Estimates, from a fitted model

ML-estimated volume per atom [Å³]:
NaGaSe2 (R-3m) = 23.2
Rb2V2ZrO8 = 17.00
K2BiAlP2O10 (P21/m) = 14.37
HgY2BeO5 = 12.49
ScBa6Ge6 = 31.8
SbPd2 (Fd-3m) = 16.94
CsMnCdCl6 = 28.3
YbTa2Ir3 = 16.83
SmAg3S3 = 21.3
LiMoCl6 = 23.7
CaP2Si2 = 20.5
P2Cd8O13 = 12.98
ZnSb4Pb2S9 = 24.3
Rb2H14C4Mo4O9 = 11.56
Cd5Fe4S11 = 21.9
SiCoAu = 13.55